Neural-network predictions for real and hypothetical materials

At the ML-r²SCAN+rVV10 level, In$_{8}$H$_{12}$MnBr$_{2}$O$_{4}$S in No. 2 (remark: without LO-TO splitting) shows a top zone-centre optical mode of 3023 cm-1.
According to ML-r²SCANh, Nb3Bi3SbPO19 in P-3m1 (remark: without LO-TO splitting) has a top zone-centre optical mode of 1008 cm-1.
At the ML-r²SCAN+rVV10 level, Rb2GdO2Cl4 in C2/m (remark: without LO-TO splitting) shows a top zone-centre optical mode of 1198 cm-1.
At the ML-r²SCAN+rVV10 level, BaAg2GeSe2S2 in C2 (remark: without LO-TO splitting) shows a top zone-centre optical mode of 378 cm-1.
According to ML-DFT (r2SCAN), Ba$_{15}$Ti$_{2}$B$_{55}$ in No. 20 (remark: without LO-TO splitting) has a top zone-centre optical mode of 1184 cm-1.
According to ML-r²SCAN0, cubic magnesium peroxide (remark: without LO-TO splitting) has a top zone-centre optical mode of 923 cm-1.
According to ML-DFT (r2SCAN), CaGaPO$_{5}$ in No. 154 (remark: without LO-TO splitting) has a top zone-centre optical mode of 1100 cm-1.
At the ML-r²SCAN+rVV10 level, K$_{2}$RbEr$_{3}$Zn$_{2}$CdTe$_{9}$ in No. 6 (remark: without LO-TO splitting) shows a top zone-centre optical mode of 195 cm-1.
At the ML-r²SCAN+rVV10 level, Ca$_{3}$Sb$_{2}$Te$_{4}$O$_{2}$ in No. 88 (remark: without LO-TO splitting) shows a top zone-centre optical mode of 481 cm-1.
According to ML-DFT (r2SCAN), Ta7Mn2Ga3Ir7 in Pmma (remark: without LO-TO splitting) has a top zone-centre optical mode of 270 cm-1.
According to ML-DFT (r2SCAN), AuScSnSe$_{3}$ in No. 63 (remark: without LO-TO splitting) has a top zone-centre optical mode of 243 cm-1.
At the ML-DFT (r2SCAN) level, Ba$_{10}$Sr$_{3}$Ca$_{5}$O$_{18}$ in No. 156 (remark: without LO-TO splitting) shows a top zone-centre optical mode of 504 cm-1.
According to ML-DFT (r2SCAN), CTi$_{2}$N in No. 65 (remark: without LO-TO splitting) has a top zone-centre optical mode of 719 cm-1.
At the ML-r²SCAN+rVV10 level, GeSeS in No. 25 (remark: without LO-TO splitting) shows a top zone-centre optical mode of 405 cm-1.
At the ML-r²SCAN+U level, Ca$_{2}$AlO$_{2}$(BO$_{3}$) in No. 55 (remark: without LO-TO splitting) shows a top zone-centre optical mode of 1364 cm-1.
According to ML-DFT (r2SCAN), Ca$_{2}$YIrO$_{6}$ in No. 14 (remark: without LO-TO splitting) has a top zone-centre optical mode of 735 cm-1.
According to ML-DFT (r2SCAN), AuIn$_{8}$As$_{7}$S$_{32}$ in No. 1 (remark: without LO-TO splitting) has a top zone-centre optical mode of 434 cm-1.
At the ML-PBEsol+U level, SrCaB$_{4}$O$_{8}$ in No. 11 (remark: without LO-TO splitting) shows a top zone-centre optical mode of 1433 cm-1.
At the ML-r²SCANh level, LiMgP in F-43m (remark: without LO-TO splitting) shows a top zone-centre optical mode of 357 cm-1.
According to ML-r²SCAN+rVV10, Sr$_{2}$CaS$_{3}$ in No. 164 (remark: without LO-TO splitting) has a top zone-centre optical mode of 293 cm-1.
According to ML-DFT (r2SCAN), La2Ag2O2SeS in P4mm (remark: without LO-TO splitting) has a top zone-centre optical mode of 451 cm-1.
At the ML-DFT (r2SCAN) level, CuAl$_{3}$Se$_{5}$ in No. 1 (remark: without LO-TO splitting) shows a top zone-centre optical mode of 401 cm-1.
At the ML-r²SCAN+rVV10 level, CuZnF$_{5}$ in No. 15 (remark: without LO-TO splitting) shows a top zone-centre optical mode of 605 cm-1.
At the ML-DFT (r2SCAN) level, Y$_{3}$NbO$_{7}$ in No. 62 (remark: without LO-TO splitting) shows a top zone-centre optical mode of 856 cm-1.
At the ML-hybrid DFT (HSE06) level, MgAlBO$_{4}$ in No. 147 (remark: without LO-TO splitting) shows a top zone-centre optical mode of 1133 cm-1.
At the ML-r²SCAN+U level, KCo$_{3}$(SO$_{4}$)$_{2}$(OH)$_{6}$ in No. 166 (remark: without LO-TO splitting) shows a top zone-centre optical mode of 3775 cm-1.
According to ML-r²SCAN+rVV10, Cs$_{2}$CuGaI$_{6}$ in No. 33 (remark: without LO-TO splitting) has a top zone-centre optical mode of 211 cm-1.
At the ML-r²SCAN+rVV10 level, BeCd$_{3}$Te$_{4}$ in No. 115 (remark: without LO-TO splitting) shows a top zone-centre optical mode of 426 cm-1.
At the ML-DFT (r2SCAN) level, Sr$_{3}$SnO$_{5}$ in No. 74 (remark: without LO-TO splitting) shows a top zone-centre optical mode of 677 cm-1.
At the ML-DFT (r2SCAN) level, Ho$_{2}$PtH$_{4}$ in No. 136 (remark: without LO-TO splitting) shows a top zone-centre optical mode of 1626 cm-1.
At the ML-DFT (r2SCAN) level, KBa$_{2}$IO$_{6}$ in No. 5 (remark: without LO-TO splitting) shows a top zone-centre optical mode of 713 cm-1.
According to ML-r²SCAN+rVV10, KPb$_{5}$LuO$_{12}$ in No. 12 (remark: without LO-TO splitting) has a top zone-centre optical mode of 619 cm-1.